Estimated by a model fitted to DFT

Pm-3m ErMg(100) on P4/mmm NbRu(101)
functional: ML-r²SCAN+rVV10
work of separation: 3.22 J/m²

Os(10-10) (P6_3/mmc) on YRh2(100) (Fd-3m)
functional: ML-r²SCAN+rVV10
work of separation: 4.17 J/m²

NiAl(110) deposited on Ta2O5(111)
functional: ML-r²SCAN+rVV10
remark: this method failed a lab check: a work of adhesion's change between two substrates
work of separation: 1.03 J/m²

Cu3Sn(100) (Pmmn) on V(110) (Im-3m)
functional: ML-r²SCAN+rVV10
work of separation: 4.02 J/m²

In(101) deposited on Ga-terminated Ti2GaC(0001)
functional: ML-r²SCAN+rVV10
remark: this method has passed no lab check, and failed one on pairs that react
work of separation: 1.49 J/m²

Rh(001) deposited on Na2O(111)
functional: ML-r²SCAN+rVV10
remark: this method failed a lab check: a work of adhesion's change between two substrates
work of separation: 0.78 J/m²

Fm-3m Ac(111) on Pm-3m SrTl(110)
functional: ML-r²SCAN+rVV10
work of separation: 1.28 J/m²

Ta5Ge3(101) (I4/mcm) on Ge2ON2(100) (Cmc2_1)
functional: ML-r²SCAN+rVV10
remark: this method failed a lab check: work of separation
work of separation: 3.51 J/m²

Al3Sc(111) deposited on TaN-terminated Ta2N(11−21)
functional: ML-r²SCAN+rVV10
remark: this method has passed no lab check, and failed one on pairs that react
work of separation: 3.07 J/m²

Ba2BiSbO6(11-20) (R-3) on HoNiSb(110) (F-43m)
functional: ML-r²SCAN+rVV10
work of separation: 2.05 J/m²

Au(111) (Fm-3m) on BaO(100) (Fm-3m)
functional: ML-r²SCAN+rVV10
remark: this method failed a lab check: work of separation
work of separation: 0.75 J/m²

Pnma Nb2C(100) on Fm-3m Pb(111)
functional: ML-r²SCAN+rVV10
work of separation: 2.42 J/m²

P-6m2 WN(10-10) on R-3m Ba2NF(10-14)
functional: ML-r²SCAN+rVV10
remark: this method failed a lab check: work of separation
work of separation: 1.12 J/m²

TaSi2(10-11) (P6_422) on PrH2(111) (Fm-3m)
functional: ML-r²SCAN+rVV10
work of separation: 2.05 J/m²

WS2(0001) (P6_3/mmc) on KLaO2(0001) (R-3m)
functional: ML-r²SCAN+rVV10
work of separation: 0.26 J/m²

I4/mmm Ca4P2O(001) on Fm-3m PbSe(111)
functional: ML-r²SCAN+rVV10
work of separation: 0.88 J/m²